Estimated by a model fitted to DFT

The complex formed by substitutional lutetium on the hafnium site and substitutional niobium on the hafnium site (Lu_Hf–Nb_Hf) in orthorhombic HfO2 (Pca21) was studied in estimated HSE (remark: shallow levels aren't counted), where its transition level above valence band (-3/-4) equals 5.87 eV.
Within ML-predicted HSE, the complex formed by substitutional fluorine on the carbon site and the lithium interstitial (F_C–Li_i) in 4H-SiC (remark: shallow levels aren't counted) is found to have a transition level above valence band (+1/0) of 2.25 eV.
The complex formed by substitutional lithium on the cerium site and substitutional yttrium on the cerium site (Li_Ce–Y_Ce) in ceria (CeO2) was studied in surrogate HSE (remark: shallow levels aren't counted), where its transition level above valence band (-2/-4) equals 1.73 eV.
Within estimated HSE, the complex formed by substitutional scandium on the aluminum site and substitutional strontium on the aluminum site (Sc_Al–Sr_Al) in theta-Al2O3 (C2/m) (remark: shallow levels aren't counted) is found to have a transition level above valence band (+2/+1) of 0.02 eV.
The complex formed by gallium on the oxygen site and substitutional magnesium on the gallium site (Ga_O–Mg_Ga) in β-Ga2O3 was studied in surrogate HSE (remark: shallow levels aren't counted), where its transition level above valence band (-1/-2) equals 4.02 eV.
Within ML-predicted HSE, the complex formed by substitutional potassium on the tungsten site and substitutional titanium on the tungsten site (K_W–Ti_W) in 2H-WSe2 (P63/mmc) (remark: shallow levels aren't counted) is found to have a transition level above valence band (0/-1) of 0.38 eV.
The complex formed by substitutional carbon on the silicon site and substitutional magnesium on the silicon site (C_Si–Mg_Si) in β-Si3N4 was studied in ML-predicted HSE (remark: shallow levels aren't counted), where its transition level above valence band (0/-1) equals 0.94 eV.
Within ML-predicted HSE, Si on Hf's site next to Zn on Hf's site in HfZrO4 (Pc) (an ordered alloy) (remark: shallow levels aren't counted) is found to have a transition level above valence band (+2/+1) of 0.39 eV.
Within surrogate HSE, the complex formed by substitutional titanium on the lanthanum site and the iron interstitial (Ti_La–Fe_i) in hexagonal La2O3 (remark: shallow levels aren't counted) is found to have a transition level above valence band (+2/+1) of 3.2 eV.
Al on Sn's site next to interstitial Cl in rutile SnO2 (P42/mnm) was studied in surrogate HSE (remark: shallow levels aren't counted), where its transition level above valence band (+1/0) equals 0.89 eV.
The complex formed by substitutional boron on the gallium site and substitutional chlorine on the arsenic site (B_Ga–Cl_As) in GaAs was studied in ML-predicted HSE (remark: shallow levels aren't counted), where its transition level above valence band (+2/0) equals 0.87 eV.
The complex formed by substitutional arsenic on the zirconium site and substitutional chlorine on the oxygen site (As_Zr–Cl_O) in monoclinic ZrO2 (P21/c) was studied in ML-HSE (remark: shallow levels aren't counted), where its transition level above valence band (+2/0) equals 3.07 eV.
Within estimated HSE, Pd on Si's site next to Pt on Si's site in diamond cubic Si (Fd-3m) (remark: shallow levels aren't counted) is found to have a transition level above valence band (+1/0) of 0.27 eV.
Within estimated HSE, the complex formed by substitutional rhenium on the aluminum site and the cobalt interstitial (Re_Al–Co_i) in AlN (remark: shallow levels aren't counted) is found to have a transition level above valence band (0/-1) of 4.76 eV.
Within surrogate HSE, the complex formed by substitutional germanium on the zinc site and a zinc self-interstitial (Ge_Zn–Zn_i) in ZnO (remark: shallow levels aren't counted) is found to have a transition level above valence band (+2/+1) of 2.24 eV.
The complex formed by substitutional carbon on the magnesium site and substitutional yttrium on the magnesium site (C_Mg–Y_Mg) in MgO was studied in ML-estimated HSE (remark: shallow levels aren't counted), where its transition level above valence band (+1/0) equals 5.07 eV.
The complex formed by the iron interstitial and the lithium interstitial (Fe_i–Li_i) in rutile GeO2 (P42/mnm) was studied in ML-estimated HSE (remark: shallow levels aren't counted), where its transition level above valence band (+3/+2) equals 1.7 eV.
Within ML-HSE, the complex formed by substitutional hafnium on the aluminum site and substitutional tungsten on the lanthanum site (Hf_Al–W_La) in rhombohedral AlLaO3 (R-3c) (remark: shallow levels aren't counted) is found to have a transition level above valence band (-1/-2) of 5.2 eV.
Within ML-HSE, the complex formed by substitutional fluorine on the antimony site and gallium on the antimony site (F_Sb–Ga_Sb) in GaSb (remark: shallow levels aren't counted) is found to have a transition level above valence band (0/-2) of 0.6 eV.
Within ML-estimated HSE, the complex formed by substitutional gallium on the silicon site and substitutional sodium on the silicon site (Ga_Si–Na_Si) in alpha-quartz SiO2 (remark: shallow levels aren't counted) is found to have a transition level above valence band (-1/-2) of 3.01 eV.
Within estimated HSE, O on N's site next to interstitial Cl in BN (F-43m) (remark: shallow levels aren't counted) is found to have a transition level above valence band (+1/0) of 2.7 eV.
Within ML-predicted HSE, the complex formed by substitutional boron on the silicon site and substitutional barium on the silicon site (B_Si–Ba_Si) in sinoite (Si2N2O) (remark: shallow levels aren't counted) is found to have a transition level above valence band (-1/-2) of 2.88 eV.
Within ML-HSE, the complex formed by a substitutional sodium atom and a substitutional tin atom (Na_C–Sn_C) in cubic C (Fd-3m) (remark: shallow levels aren't counted) is found to have a transition level above valence band (+1/0) of 1.62 eV.
The complex formed by substitutional germanium on the zirconium site and substitutional phosphorus on the silicon site (Ge_Zr–P_Si) in zircon-type ZrSiO4 was studied in ML-HSE (remark: shallow levels aren't counted), where its transition level above valence band (-1/-3) equals 5.98 eV.
Within ML-predicted HSE, Si on S's site next to Ta on Mo's site in 2H-MoS2 (P63/mmc) (remark: shallow levels aren't counted) is found to have a transition level above valence band (-1/-2) of 1.26 eV.
Interstitial F next to interstitial Ni in wurtzite GaN (P63mc) was studied in estimated HSE (remark: shallow levels aren't counted), where its transition level above valence band (0/-1) equals 2.36 eV.
Within surrogate HSE, B on Si's site next to interstitial Cl in HfSiO4 (I41/amd) (remark: shallow levels aren't counted) is found to have a transition level above valence band (+1/0) of 1.35 eV.
The complex formed by substitutional indium on the yttrium site and substitutional zinc on the yttrium site (In_Y–Zn_Y) in cubic Y2O3 was studied in ML-predicted HSE (remark: shallow levels aren't counted), where its transition level above valence band (-1/-3) equals 5.33 eV.
The complex formed by substitutional bromine on the oxygen site and substitutional silicon on the indium site (Br_O–Si_In) in bixbyite In2O3 (Ia-3) was studied in ML-HSE (remark: shallow levels aren't counted), where its transition level above valence band (+4/+2) equals 0.29 eV.
Within ML-predicted HSE, Al on Sn's site next to Na on Sn's site in α-SnO (P4/nmm) (remark: shallow levels aren't counted) is found to have a transition level above valence band (0/-2) of 0.54 eV.